rhombohedral indium hafnium nitride (In5Hf3N8) [R-3m, rhombohedral], interchange of one Hf atom and one In atom, charge: 0 / ML-DFT (r2SCAN) / ΔE for site exchange of a nearby atom pair -0.42 eV
amorphous Sr60Ba32Bi8 oxide / ML-DFT (r2SCAN) (remark: a learned potential made the glass) / εs 15.8
Mg in Co at 800 K / ML-DFT (r2SCAN) / ΔG_seg at grain boundaries -0.51 eV
Rb3CeBr6 [R-3c] / ML-r2SCAN+U+rVV10 / predicted band gap 2.19 eV
tetragonal gallium tin germanide (GaSnGe2) [I-42d, tetragonal] / ML-DFT (r2SCAN) / incompressibility 57 GPa
orthorhombic barium cadmium oxide (BaCd2O3) [Cmc2_1, orthorhombic], (010) surface / ML-r2SCAN+rVV10 / γ_surf 0.85 J m-2
hexagonal NaSi2N3 [P6_1, hexagonal] / ML-GW (G0W0@r2SCAN) / predicted band gap 6.15 eV
amorphous SiO2/HfO2 with an oxide layer of 50% Mo and 50% Dy / ML-DFT (r2SCAN) (remark: a learned potential made the glass; this method failed a lab check; the HfO2 is largely crystalline) / threshold voltage shift -0.231 V
tetragonal platinum beryllium manganese sulfide (PtBe2MnS4) [I-42m, tetragonal] / ML-DFT (r2SCAN) / E_f -0.85 eV per atom
Fm-3m Ag(111) on F-43m GaP(110) / ML-r2SCAN+rVV10 with HSE06 band edges (remark: this method failed a lab check) / n-type Schottky barrier height 1.33 eV
non-crystalline Zr–As–Sb–Se (13 at.% Zr, 16 at.% As, 23 at.% Sb and 48 at.% Se) / ML-r2SCAN with HSE06's shift (remark: a learned potential made the glass; this method failed a lab check) / predicted Eg (Tauc) 1.20 eV
ZrNbW14 [Cmmm] / ML-DFT (r2SCAN) / E_f 0.00 eV per atom
β-(Al0.75In0.25)2O3/β-AlIn0.25Ga0.75O3 heterojunction (substrate: β-AlIn0.25Ga0.75O3(−201)) / an ML model of a dielectric-dependent hybrid + spin-orbit coupling (remark: this method failed a lab check) / Ev(first layer) - Ev(second layer) 0.01 eV
monoclinic La4CSe5 [C2/m, monoclinic] / ML-DFT (r2SCAN) / plasma frequency 1.24 eV
monoclinic zinc zirconate [C2/c, monoclinic], O_i center / ML-hybrid DFT (HSE06) (remark: further charges may be stable) / (+/0) thermodynamic transition level above the valence band edge 0.91 eV
cubic Mn2V3Zn3Ru3Rh [F-43m, cubic] / ML-DFT (r2SCAN) / incompressibility 187 GPa